A fitted model's guesses (not first-principles results).

[ML-r2SCAN+rVV10 with HSE06 band edges] monolayer Bi2Se3 on As(01-12) (remark: this method failed a lab check): n-type Schottky barrier = -0.67 eV
[ML-r2SCAN+rVV10] Ba₃TeS₂ (space group P6₃22), at 300 K: phonon thermal conductivity of the isotopically pure crystal = 2.15 W m⁻¹ K⁻¹
[ML-r2SCAN] Sc₇Ga₅ (space group P2/m): intraband plasma frequency = 2.04 eV
[ML-r2SCAN] Ti₂Au (space group I4/mmm), Au/Ti site exchange, charge: 0: total energy change on exchanging the positions of two nearby atoms = 1.90 eV
[ML-HSE06 + SOC] aluminum phosphide–Hg₀.₅Zn₀.₅Se heterointerface, pseudomorphic on In₀.₇₅Al₀.₂₅As(001) (remark: this method failed a lab check): conduction band offset ΔEc (positive if lower in AlP) = -0.66 eV
[ML-r2SCAN] WInCu2 (space group P21): formation energy per atom = 0.20 eV/atom
[ML-RPBE] BiInTe (space group P-3m1), (0001) surface plane: H adsorption energy (RPBE) = 1.21 eV
[ML-r2SCAN+rVV10] glassy zirconium tantalum aluminum oxide (Zr₀.₄₆Ta₀.₂₉Al₀.₂₅O₂.₀₂) (remark: a learned potential made the glass): modulus of elasticity = 126 GPa